# Neural-network predictions for materials that may not exist (not simulated directly)

[ML-r²SCAN+rVV10 with HSE06 band edges] 1L-TiS3/MoSi2 (110) (remark: this method failed a lab check): electron Schottky barrier = 0.16 eV
[ML-r²SCAN+U] monoclinic NbLaBa2O6 (P2_1/c, no. 14), (2 1 -1) surface: ionization potential = 5.37 eV
[ML-r2SCAN meta-GGA] hexagonal Ga2MnPr6 (P-62m, no. 189), neutral praseodymium vacancy, Pr-rich: defect formation enthalpy ΔHf = 1.65 eV
[ML-r2SCAN meta-GGA] Sr6AsP3 (P21/c): high-frequency dielectric constant ε∞ (r2SCAN) = 6.58